Estimates, from a fitted model

Columns: ML-estimated formation enthalpy [eV/atom]; ML-estimated volume per atom [Å³]
Pu<sub>0.993</sub>Nd<sub>0.007</sub>S<sub>2</sub> -1.87 21
O9Se2U -1.52 15.3
PuBi2 -0.58 29
Rb2USe4 -1.39 33
Nd<sub>4</sub>Pa<sub>2</sub>O<sub>11</sub> -3.90 14.7
Th<sub>7</sub>Eu<sub>2</sub>Ni<sub>5</sub> -0.30 25
Ba<sub>2</sub>U<sub>2</sub>SeO<sub>11</sub> -2.87 16.8
Rb<sub>3</sub>PuNi<sub>3</sub> 0.06 35
UZnNi<sub>2</sub> -0.28 15.2
Dy<sub>2</sub>U<sub>2.07</sub>W<sub>0.93</sub>O<sub>12</sub> -3.28 13.8
ThSm<sub>3</sub> -0.03 33
Sr<sub>2</sub>ThV<sub>2</sub>N<sub>6</sub> -1.30 14.8
Li<sub>2</sub>RbPuCl<sub>6</sub> -2.29 25
Ca<sub>2</sub>PrPaS<sub>6</sub> -2.18 24
ThTi<sub>1.84</sub>Zr<sub>0.16</sub>O<sub>6</sub> (#12) -3.59 12.7
UCd<sub>4</sub>Ni -0.11 21
Li<sub>16</sub>ThGe<sub>2</sub>S<sub>14</sub> -1.42 17.9
UAl<sub>2</sub> -0.31 19.9
Y2.87Th0.13Fe5O12 -2.60 11.9
Pu3Ga2 (P4/mbm) -0.51 23
PuGe -0.74 23
Ag<sub>4</sub>NpO<sub>5</sub> -1.28 14.6
Np14Al19 -0.34 21
ThMg3Se7 -1.36 24
Tb5Pa2P3O20 -3.58 12.9
PaF<sub>5</sub> -3.88 15.4
O<sub>4</sub>Sr<sub>0.95</sub>Mn<sub>0.05</sub>U -3.42 14.4
Th<sub>6</sub>Cd<sub>3</sub>Sb<sub>2</sub>P<sub>8</sub> -1.16 25